Output of a DFT surrogate

ZnₓCd₁₋ₓSe (x = 0.1875)/AlₓGa₁₋ₓSb (x = 0.0625) heterojunction (substrate: InP(001))
functional: ML-HSE06 with spin–orbit coupling
remark: this method failed a lab check
hole barrier from the first layer into the second: -1.6 eV

InAs0.0625P0.9375/InP on GaSb(001)
functional: ML-HSE06 with spin–orbit coupling
remark: this method failed a lab check
hole barrier from the first layer into the second: 0.0 eV